Estimates from a network trained on simulations for known or invented materials:

crystal, symmetry, system, theory, remark, result
β-(Al0.75In0.25)2O3/β-(Al0.625Ga0.375)2O3 heterostructure on a (010) β-Al0.75Ga1.25O3 substrate, -, -, an ML model of a dielectric-dependent hybrid+SOC, this method failed a lab check, valence-band edge of the first layer above that of the second layer -0.15 eV
Sr3Ga4I2, "C2/m, No. 12", -, ML-DFT (r2SCAN), -, Drude plasma frequency 1.71 eV
ordered Mg0.8Cd0.2Se, "C2, No. 5", -, ML-DFT (r2SCAN), -, estimated bandgap energy 2.75 eV
ordered CuAlTe1.5Se0.5, "C2, No. 5", "Mg_{Cu} center, in the growth regime where the defect forms most readily", ML-r2SCAN+rVV10 with HSE06 band edges, further charges may be stable, midgap formation energy 1.13 eV
monolayer HfS2 on Au(100), -, -, ML-r2SCAN+rVV10, -, unrelaxed interfacial cleavage energy 0.63 J m-2
MgAu2Al(11-22) slab, "P63/mmc, No. 194", -, ML-r2SCAN+rVV10, -, WF 4.29 eV
"melt-quenched amorphous Sn-Zr-O-N (cation ratio Sn:Zr = 95:5, N/(N+O) = 0.3)", -, -, ML-r2SCAN with HSE06's shift, a learned potential made the glass; this method failed a lab check, estimated Tauc-plot optical bandgap 2.02 eV
PbSc2Se4(210) slab, "Pnma, No. 62", from the bulk band edges, ML-hybrid DFT (HSE06), -, E_vac − E_VBM 5.83 eV
Sc4Pd3Pt2, "C2/m, No. 12", "interchange of one Pd atom and one Sc atom, charge: 0", ML-DFT (r2SCAN), -, ΔE for site exchange of a nearby atom pair 1.53 eV
FeAlSeO6(0001) slab, "P-31c, No. 163", -, ML-r2SCAN+U, -, E_vac − E_VBM 8.40 eV
Mg3Al6Si3As8P4, "Cmcm, No. 63", -, ML-DFT (r2SCAN), -, bulk modulus K 71 GPa
La2Pd3As, P-4m2, (001) surface, ML-DFT (r2SCAN), -, WF 2.68 eV
Li2BaSi2O6, "P21, No. 4", -, ML-DFT (r2SCAN), -, ion-clamped dielectric constant 2.72
RbCaS(001) slab, "P4/nmm, No. 129", -, ML-DFT (r2SCAN), -, WF 2.23 eV
GdAuIn, P-62m, -, ML-DFT (r2SCAN), -, intrinsic resistivity at 300 K 44.1 micro-ohm cm
PdGeS3, "Pnnm, No. 58", -, ML-r2SCAN+rVV10, without LO-TO splitting, highest-frequency Γ mode without LO–TO splitting 435 1/cm